Machine-learning estimates for real and hypothetical materials (not calculations)

We ran ML-r2SCAN+rVV10 with HSE06 band edges on an orthorhombic Sr3As4(110)/orthorhombic Ag2BaSnS4(001) stack and found that its hole barrier from the film into the substrate is 0.06 eV.

We ran ML-r2SCAN+rVV10 with HSE06 band edges on an orthorhombic thallium iodide (001)/orthorhombic strontium pyrotantalate (010) stack, coincidence cell 2 and found that its hole barrier from the film into the substrate is 2.06 eV.